These calculated values have been blurred a little, so none is exact

monoclinic HfO2 (space group P21/c), Ti at a Hf site next to a vacant Hf site | approximate HSE06 (remark: some electrons of Ti_Hf–v_Hf(-5) may be the host's own; Ti_Hf–v_Hf(-5) may not be converged; Ti_Hf–v_Hf can rearrange into a lower defect; v_Hf(-4) may not be converged) | binding energy with the Fermi level at the conduction band's bottom: -0.94 eV
In0.5Ga0.5As, with In and Ga in alternate (001) planes (the real alloy is mostly random), Si substituting for In paired with a vacant In site | approximate HSE06 (remark: v_In can rearrange into a lower defect) | energy gain upon Si_In(+1) + v_In(-2) + e⁻ → Si_In–v_In(-2): 0.88 eV
YF3 (space group Pnma), Zr on interstitial sites carrying total charge +2, orthorhombic, unpaired electrons: 2 | approximate r2SCAN (remark: If the spin changes on the way, to 0 unpaired electrons, the barrier in r2SCAN could be as low as 1.15 eV, or lower if opposite spins part; If the spin changes on the way, to 0 unpaired electrons, the barrier in HSE06 could be as low as 1.09 eV, or lower if opposite spins part) | migration barrier (along [0 1 0]): 1.45 eV
diamond-cubic Ge (space group Fd-3m), vacancy of Ge next to interstitial O | approximate HSE06 | -1/-2 level relative to the VBM: 0.48 eV
alpha-Al2O3 (space group R-3c), 1NN complex of a single C atom replacing O with the Ca_Al substitutional defect | approximate HSE06 | +1/-1 level below the conduction band minimum: 3.66 eV
bixbyite Y2O3, Al on Y's site next to Al on Y's site | approximate HSE06 | fixed-charge binding energy (q = 0): 0.47 eV
α-quartz GeO2 (space group P3121), yttrium in place of one germanium atom beside aluminum replacing a germanium atom | approximate HSE06 (remark: Al_Ge–Y_Ge can rearrange into a lower defect) | 0/-1 level relative to the VBM: 2.87 eV
bixbyite Sc2O3, V_Sc-H_i pair | approximate HSE06 | ε(0/-2) − E_V: 1.16 eV
BAs, Sn atom at an interstitial site carrying total charge +2, zinc-blende | approximate HSE06 (remark: r2SCAN's barrier changed by +1.13 eV from the smaller supercell to the larger, so it may not be converged in the cell's size; In r2SCAN the search met a form with two or more host atoms on other elements' sites, 2.9 eV under the path's top) | rate-limiting migration barrier (in all three dimensions): 3.29 eV
Hf0.5Zr0.5O2 in hafnia's polar orthorhombic form, with Hf and Zr in alternate (001) planes, hydrogen atom at an interstitial site beside a titanium atom occupying a hafnium site | approximate HSE06 | binding energy (positive if they attract) (between neutral defects): 2.18 eV
wurtzite GaN, Be at a site normally held by Ga as a nearest neighbour of a single Fe atom replacing Ga | approximate HSE06 | binding energy evaluated at the valence band's top: 0.64 eV
2H-MoS2 (space group P63/mmc), Cl_S substitution next to titanium on the molybdenum site | approximate HSE06 | binding energy (positive if they attract) (Cl_S(+1) + Ti_Mo(-1) → Cl_S–Ti_Mo(0)): 0.75 eV
β-Si3N4, N vacancy | approximate HSE06 | position of the -1/-2 level above the VBM: 5.48 eV
fluorite-type CoSi2, interstitial B | approximate r2SCAN (remark: The final single points moved r2SCAN's barrier by -0.30 eV, so it depends on the k-points, or on which electronic state a run finds; In r2SCAN a form with the displaced host atom further from the guest, or the host further rearranged, lies up to 0.7 eV below the lowest compact form) | migration enthalpy (in all three dimensions): 1.77 eV
cubic BN, C occupying one B site with substitutional Mg on the B site as its nearest neighbour | approximate HSE06 | binding energy (positive if they attract) (Fermi level at the valence band's top): 0.15 eV
4H-SiC, Ti_Si substitutional defect and Ga on the Si sublattice side by side | approximate HSE06 | binding energy of the complex formed via Ga_Si(-1) + Ti_Si(0) → Ga_Si–Ti_Si(-1): 0.3 eV
HfSiO4 (space group I41/amd), P on the Si site paired with P replacing a Si atom | approximate HSE06 (remark: some electrons of P_Si–P_Si(-6) may be the host's own; P_Si–P_Si(-6) may not be converged; the host may rearrange around P_Si–P_Si(-6); some electrons of P_Si(-3) may be the host's own) | binding energy of the -6 complex: -1.03 eV
AlAs (space group F-43m), +2 state of interstitial Zn atoms, zinc-blende | approximate HSE06 | migration energy (in all three dimensions): 1.07 eV
silicon, substitutional Sn on the Si sublattice beside substitutional Sn on the Si sublattice | approximate HSE06 | complex binding energy for total charge 0: -0.21 eV
β-Ga2O3, substitutional Si on the Ga site as a nearest neighbour of S at a site normally held by O | approximate HSE06 (remark: S_O–Si_Ga(+7) may not be converged; the host may rearrange around S_O–Si_Ga(+7); S_O(+4) may not be converged; the host may rearrange around S_O(+4)) | pair binding energy (S_O(+4) + Si_Ga(+1) + 2 h⁺ → S_O–Si_Ga(+7)): -0.97 eV
Si2N2O (space group Cmc21), Fe migration by the interstitial mechanism, orthorhombic, charge 0, unpaired electrons: 2 | approximate r2SCAN | hopping barrier for long-range diffusion (along [0 0 1]): 0.18 eV
WSe2 (space group P63/mmc), migration of interstitial Ca, bulk 2H, charge +2 | approximate r2SCAN (remark: r2SCAN's barrier changed by -0.26 eV from the smaller supercell to the larger, so it may not be converged in the cell's size) | hopping barrier for long-range diffusion (within the (0 0 1) plane): 1.95 eV
diamond (C), substitutional Si on the C site directly beside an empty C lattice site | approximate HSE06 | energy released by the reaction Si_C(0) + v_C(-1) → Si_C–v_C(-1): 6.07 eV
InGaZnO4 (space group P2/m), O vacancy in the first coordination shell of substitutional N on the O site, an ordered alloy | approximate HSE06 (remark: N_O–v_O(+6) may not be converged; the host may rearrange around N_O–v_O(+4); N_O–v_O(+4) may not be converged) | E_C − ε(+6/+4): 2.51 eV